Estimates only: a machine-learned model predicted what each named method would give, and no value below is a calculation or measurement. Some random noise has been added.

Estimated r2SCAN puts the interface segregation energy (lowest-energy interface site minus semiconductor bulk site) for the Au_i defect at an interface site in the YIn/Si(111) stack (remark: an idealized interface) at about -4.37 eV.
In the case of PtSn2 on Si(001) with a single Zr interstitial at the interface (remark: an idealized interface), the interfacial dopant segregation energy from estimated r2SCAN is -1.9 eV.
In the case of the TiB/Si(001) heterointerface hosting a substitutional S atom (remark: an idealized interface), the segregation energy (minimum dopant energy over interface sites minus its energy within the semiconductor) from estimated r2SCAN is -3.03 eV.
Q: What is the estimated r2SCAN interfacial segregation energy (energy at the preferred interface site, taking the semiconductor interior as zero) for a substitutional B atom located at the Si(111)/Ir2Si boundary (remark: an idealized interface)? A: -0.9 eV.
The estimated r2SCAN functional places the segregation energy (final minus initial energy as the dopant leaves the semiconductor interior for the best interface site) for the Ba/Si(001) interface with one Li atom in an interstitial position (remark: an idealized interface) at 0.1 eV.
For the best-site segregation energy for one Al atom in place of a host Si atom at an interface site in the HfC (rock salt)/SiGe(001) stack (remark: an idealized interface), the estimated r2SCAN value is -1.1 eV.
